Machine-learning estimates, not calculations

[ML-predicted r2SCAN+rVV10] fluorite-type PtIn2(111) on top of rhombohedral RbLaO2(0001) (remark: this method failed a lab check: work of separation): ideal work of separation (W_sep) = 0.32 J/m^2
[ML-predicted r2SCAN+rVV10] Sr(001) on WSi2(001) (molybdenum disilicide structure) (remark: this method has passed no lab check, and failed one on pairs that react): separation work = 2.16 J/m^2
[ML-predicted r2SCAN+rVV10] cubic CdS(110) on top of half-Heusler LiAlGe(110): ideal work of separation (W_sep) = 1.58 J/m^2
[ML-predicted r2SCAN+rVV10] MAX-phase Zr2InN(0001) on top of orthorhombic FeP2(001) (remark: this method failed a lab check: work of separation): ideal work of separation (W_sep) = 4.28 J/m^2
[ML-predicted r2SCAN+rVV10] A15 Nb3Te(111) on top of ε-GaSe(0001) (remark: this method failed a lab check: work of separation): ideal work of separation (W_sep) = 0.97 J/m^2
[ML-predicted r2SCAN+rVV10] tetragonal CuAu(101) on top of cubic GaN(100) (remark: this method failed a lab check: work of separation): ideal work of separation (W_sep) = 2.93 J/m^2
[ML-predicted r2SCAN+rVV10] tetragonal SrGa4(103) on top of tetragonal Sn(100): ideal work of separation (W_sep) = 1.09 J/m^2
[ML-predicted r2SCAN+rVV10] C2/m CoGe(100) on R-3m NaHF2(11-20) (remark: this method failed a lab check: work of separation): ideal work of separation (W_sep) = 0.44 J/m^2
[ML-predicted r2SCAN+rVV10] R-3m NaHF2(01-12) on Pnma Ca2SiO4(110): ideal work of separation (W_sep) = 0.73 J/m^2
[ML-predicted r2SCAN+rVV10] orthorhombic Al4CO4(010) on top of rhombohedral CuGaO2(01-12): ideal work of separation (W_sep) = 1.03 J/m^2
[ML-predicted r2SCAN+rVV10] monoclinic AlNbO4(001) on top of monoclinic Ga2O3(100): ideal work of separation (W_sep) = 0.89 J/m^2
[ML-predicted r2SCAN+rVV10] Pm-3m Ti3AlC(100) on Fm-3m Ir(111): ideal work of separation (W_sep) = 5.14 J/m^2
[ML-predicted r2SCAN+rVV10] Pt(001) on WSi2(101) (molybdenum disilicide structure) (remark: this method has passed no lab check, and failed one on pairs that react): separation work = 4.76 J/m^2
[ML-predicted r2SCAN+rVV10] TiAl(101) on KTaO3(110) (cubic perovskite structure) (remark: this method failed a lab check: a work of adhesion's change between two substrates): separation work = 1.62 J/m^2
[ML-predicted r2SCAN+rVV10] half-Heusler TaRuSb(100) on top of orthorhombic Ba2PdF6(100): ideal work of separation (W_sep) = 1.72 J/m^2
[ML-predicted r2SCAN+rVV10] I4/mmm Y2BiO2(101) on P4/nmm LaCuOS(102) (remark: this method failed a lab check: work of separation): ideal work of separation (W_sep) = 0.97 J/m^2
[ML-predicted r2SCAN+rVV10] Ibam V6Si5(010) on R-3m KLaO2(10-14) (remark: this method failed a lab check: work of separation): ideal work of separation (W_sep) = 1.11 J/m^2
[ML-predicted r2SCAN+rVV10] P63/mmc Re(0001) on Pnma Cr3C2(001): ideal work of separation (W_sep) = 5.2 J/m^2
[ML-predicted r2SCAN+rVV10] tetragonal Mo3B2(100) on top of orthorhombic Cu3AsS4(110) (remark: this method failed a lab check: work of separation): ideal work of separation (W_sep) = 2.99 J/m^2
[ML-predicted r2SCAN+rVV10] hexagonal V2AlC(0001) on top of monoclinic CaGa4O7(110) (remark: this method failed a lab check: work of separation): ideal work of separation (W_sep) = 3.01 J/m^2
[ML-predicted r2SCAN+rVV10] cubic YPt3(110) on top of NaCl-type NaI(100) (remark: this method failed a lab check: work of separation): ideal work of separation (W_sep) = 0.94 J/m^2
[ML-predicted r2SCAN+rVV10] fcc Cu(100) on top of monoclinic ScNbO4(010) (remark: this method failed a lab check: work of separation): ideal work of separation (W_sep) = 1 J/m^2
[ML-predicted r2SCAN+rVV10] orthorhombic Sr2Nb2O7(010) on top of orthorhombic SrHfO3(010): ideal work of separation (W_sep) = 1.26 J/m^2
[ML-predicted r2SCAN+rVV10] hexagonal Ta2GaC(0001) on top of cubic Rb2S(110) (remark: this method failed a lab check: work of separation): ideal work of separation (W_sep) = 1.24 J/m^2
[ML-predicted r2SCAN+rVV10] hexagonal Dy(0001) on top of orthorhombic YGe(001): ideal work of separation (W_sep) = 2.01 J/m^2
[ML-predicted r2SCAN+rVV10] hexagonal K3Sb(0001) on top of trigonal MgO2H2(0001): ideal work of separation (W_sep) = 0.43 J/m^2
[ML-predicted r2SCAN+rVV10] hexagonal NbN(10-12) on top of cubic ZnSe2(100) (remark: this method failed a lab check: work of separation): ideal work of separation (W_sep) = 3.29 J/m^2
[ML-predicted r2SCAN+rVV10] hexagonal Pr(0001) on top of tetragonal SrCu2O2(100) (remark: this method failed a lab check: work of separation): ideal work of separation (W_sep) = 1.7 J/m^2
[ML-predicted r2SCAN+rVV10] trigonal Co2AlSi2(0001) on top of hexagonal ZrNi3(0001): ideal work of separation (W_sep) = 3.77 J/m^2
[ML-predicted r2SCAN+rVV10] R-3c Al2O3(01-12) on P42/mnm MgSb2O6(101): ideal work of separation (W_sep) = 1.54 J/m^2
[ML-predicted r2SCAN+rVV10] tetragonal Pt3Ge(101) on top of hexagonal Ru2B3(10-12): ideal work of separation (W_sep) = 3.87 J/m^2
[ML-predicted r2SCAN+rVV10] cubic AuZn(110) on top of rhombohedral RbTbS2(10-14) (remark: this method failed a lab check: work of separation): ideal work of separation (W_sep) = 0.81 J/m^2